These calculated values have been blurred a little, so none is exact

4H-SiC, B substituting for C next to Be substituting for Si
functional: approximate HSE06
remark: B_C–Be_Si(+2) can rearrange into a lower defect; B_C–Be_Si(+2) has rearranged away from the named sites; B_C–Be_Si can rearrange into a lower defect
charge-state transition level (−/2+) referenced to the VBM: 0.52 eV

cubic Y2O3 in Ia-3, Ca on Y's site next to Ge on Y's site
functional: approximate HSE06
remark: some electrons of Ca_Y–Ge_Y(-3) may be the host's own; some electrons of Ca_Y–Ge_Y(-4) may be the host's own
charge-state transition level (4−/3−) referenced to the VBM: 5.07 eV

monoclinic HfO2, Si substituting for Hf next to Ta substituting for Hf
functional: approximate HSE06
remark: some electrons of Si_Hf–Ta_Hf(-2) may be the host's own
charge-state transition level (2−/−) referenced to the VBM: 5.19 eV

HfSiO4 in I41/amd, N on O's site next to Y on Hf's site
functional: approximate HSE06
charge-state transition level (−/0) referenced to the VBM: 1.82 eV

InGaZnO4 in P2/m, Hf substituting for In next to a vacant O site, an ordered alloy
functional: approximate HSE06
charge-state transition level (+/3+) referenced to the VBM: 2.89 eV

wurtzite AlN in P63mc, C on N's site next to a vacancy of Al
functional: approximate HSE06
remark: C_N–v_Al(+5) can rearrange into a lower defect; C_N–v_Al(+5) may not be converged; C_N–v_Al(+4) can rearrange into a lower defect; C_N–v_Al(+4) may not be converged; C_N–v_Al can rearrange into a lower defect
charge-state transition level (4+/5+) referenced to the VBM: -0.22 eV

beta-Si3N4 in P63/m, Hf on Si's site next to a vacancy of N
functional: approximate HSE06
charge-state transition level (+/3+) referenced to the VBM: 0.31 eV

beta-Ga2O3, Li substituting for Ga next to Ti substituting for Ga
functional: approximate HSE06
charge-state transition level (−/0) referenced to the VBM: 0.84 eV

alpha-Al2O3 in R-3c, C substituting for Al next to La substituting for Al
functional: approximate HSE06
charge-state transition level (0/+) referenced to the VBM: 4.72 eV

hexagonal GaN, Li substituting for Ga next to a Li interstitial
functional: approximate HSE06
charge-state transition level (−/0) referenced to the VBM: 0.89 eV

c-In2O3, F substituting for O next to N substituting for O
functional: approximate HSE06
charge-state transition level (+/2+) referenced to the VBM: 0.89 eV

zinc-blende CdTe, Ag substituting for Cd next to As substituting for Te
functional: approximate HSE06
remark: the host may rearrange around Ag_Cd–As_Te(0)
charge-state transition level (0/2+) referenced to the VBM: 0.25 eV

2H-WSe2 in P63/mmc, Cl on Se's site next to Mo on W's site
functional: approximate HSE06
charge-state transition level (0/+) referenced to the VBM: 0.97 eV

hexagonal La2O3 in P-3m1, interstitial O next to interstitial O
functional: approximate HSE06
charge-state transition level (4−/2−) referenced to the VBM: 2.24 eV

rutile SnO2 in P42/mnm, Ta on Sn's site next to a vacancy of Sn
functional: approximate HSE06
remark: Ta_Sn–v_Sn(+1) can rearrange into a lower defect; the host may rearrange around Ta_Sn–v_Sn(+1); the host may rearrange around Ta_Sn–v_Sn(0); Ta_Sn–v_Sn can rearrange into a lower defect
charge-state transition level (0/+) referenced to the VBM: 1.44 eV

rhombohedral LaAlO3 in R-3c, Ca substituting for La next to N substituting for O
functional: approximate HSE06
remark: the host may rearrange around Ca_La–N_O(+1)
charge-state transition level (+/2+) referenced to the VBM: 1.34 eV

HfZrO4 in Pc, Sr on Hf's site next to W on Hf's site, an ordered alloy
functional: approximate HSE06
charge-state transition level (−/0) referenced to the VBM: 3.21 eV

MgO in Fm-3m, Ga substituting for Mg next to Ga substituting for Mg
functional: approximate HSE06
charge-state transition level (0/2+) referenced to the VBM: 5.3 eV

wurtzite BeO in P63mc, beryllium–oxygen divacancy
functional: approximate HSE06
charge-state transition level (+/2+) referenced to the VBM: 0.99 eV

cubic GaAs, As-on-Ga antisite next to S substituting for As
functional: approximate HSE06
remark: at or just beyond a band edge in HSE06
charge-state transition level (−/+) referenced to the VBM: 1.57 eV

zinc-blende AlAs in F-43m, Be substituting for Al next to a vacant Al site
functional: approximate HSE06
remark: the host may rearrange around Be_Al–v_Al(0); Be_Al–v_Al can rearrange into a lower defect
charge-state transition level (2−/0) referenced to the VBM: 1.1 eV

α-quartz SiO2 in P3221, Ga substituting for Si
functional: approximate HSE06
charge-state transition level (−/0) referenced to the VBM: 1.72 eV

BN in F-43m, C substituting for N
functional: approximate HSE06
charge-state transition level (−/0) referenced to the VBM: 1.3 eV

C in Fd-3m, S on C's site next to a vacancy of C
functional: approximate HSE06
charge-state transition level (2−/−) referenced to the VBM: 5.06 eV